{"compound": "Cs2LuYSi2S8", "space_group": "C2", "system": "interstitial H", "method": "an ML model of the study of a defect (r²SCAN, against HSE06's band edges)", "remark": "further charges may be stable", "E_form (mid-gap Fermi level, growth conditions favoring the defect) [eV]": 1.44}
{"compound": "SnS2", "space_group": "P63mc", "system": "Cl on S's site, in the growth that favours it most", "method": "ML-r²SCAN+rVV10 with HSE06 band edges", "remark": "further charges may be stable", "ΔHf (EF = E_VBM + Eg/2) [eV]": -0.11}
{"compound": "Ag2Cu3F8", "space_group": "C2/m", "system": "interstitial Cu, in the growth that favours it most", "method": "ML-r²SCAN with HSE06 band edges", "remark": "further charges may be stable", "ΔHf (EF = E_VBM + Eg/2) [eV]": 1.56}
{"compound": "TiSnO4", "space_group": "Cmmm", "system": "interstitial N", "method": "an ML model of the study of a defect (r²SCAN, against HSE06's band edges)", "remark": "further charges may be stable", "E_form (mid-gap Fermi level, growth conditions favoring the defect) [eV]": 5.70}
{"compound": "Be4BPS4", "space_group": "Pmn21", "system": "Al on Be's site", "method": "an ML model of the study of a defect (r²SCAN, against HSE06's band edges, with one trapped carrier's self-interaction removed)", "remark": "further charges may be stable", "E_form (mid-gap Fermi level, growth conditions favoring the defect) [eV]": 0.79}
{"compound": "ZnSnP14", "space_group": "Pnma", "system": "O substitutional on P, at the defect's most favorable μ limit", "method": "ML-r²SCAN with HSE06 band edges", "remark": "further charges may be stable", "ΔHf (EF = E_VBM + Eg/2) [eV]": 1.73}
{"compound": "Li3AgO2", "space_group": "Ibam", "system": "Tm substitutional on Li, at the defect's most favorable μ limit", "method": "ML-r²SCAN with HSE06 band edges", "remark": "further charges may be stable", "ΔHf (EF = E_VBM + Eg/2) [eV]": 4.57}
{"compound": "Ca8Gd15AgO32", "space_group": "C2/m", "system": "O interstitial, at the defect's most favorable μ limit", "method": "ML-r²SCAN with HSE06 band edges", "remark": "further charges may be stable", "ΔHf (EF = E_VBM + Eg/2) [eV]": 1.09}